Estimated by a model fitted to DFT

tetragonal ZrAl<sub>3</sub>(101) on tetragonal InGaP<sub>2</sub>(100) [zincblende (110)]
functional: ML-estimated r²SCAN+rVV10
remark: this method failed a lab check: work of separation
work of separation: 1.84 J/m²

cubic AlP(110) on monoclinic ZnV<sub>2</sub>O<sub>6</sub>(001)
functional: ML-estimated r²SCAN+rVV10
work of separation: 1.01 J/m²

rhombohedral PdCoO<sub>2</sub>(01-15) on rhombohedral KYS<sub>2</sub>(0001)
functional: ML-estimated r²SCAN+rVV10
remark: this method failed a lab check: work of separation
work of separation: 0.76 J/m²

rhombohedral CuCrO<sub>2</sub>(1-102) on cubic BaSe(100)
functional: ML-estimated r²SCAN+rVV10
work of separation: 0.66 J/m²

I4/mmm TiGa3(112) on Cmcm CaAg(010)
functional: ML-estimated r²SCAN+rVV10
work of separation: 1.57 J/m²

Cmcm YGe(001) on Pm-3m YMg(110)
functional: ML-estimated r²SCAN+rVV10
work of separation: 1.95 J/m²

Im-3m Ta(110) on P63mc CdS(0001)B
functional: ML-estimated r²SCAN+rVV10
remark: this method failed a lab check: work of separation
work of separation: 3.15 J/m²

Ga(010)/ZrSi(210) (FeB structure) interface
functional: ML-estimated r²SCAN+rVV10
remark: this method has passed no lab check, and failed one on pairs that react
work of separation: 2.05 J/m²

cubic Ag(111) on orthorhombic PdSi(101)
functional: ML-estimated r²SCAN+rVV10
work of separation: 2.06 J/m²

Cmcm TaB(010) on I41/amd ZrSiO4(100)
functional: ML-estimated r²SCAN+rVV10
remark: this method failed a lab check: work of separation
work of separation: 2.06 J/m²

rhombohedral B<sub>13</sub>C<sub>2</sub>(0001) on cubic ZrIr<sub>3</sub>(111)
functional: ML-estimated r²SCAN+rVV10
work of separation: 5.86 J/m²

monoclinic HfTe<sub>3</sub>(001) on cubic La(111)
functional: ML-estimated r²SCAN+rVV10
work of separation: 2.14 J/m²